compound  space group  theory  predicted energy gap [eV]
BaIn2P2  P21/c  ML-hybrid DFT (HSE06)  1.68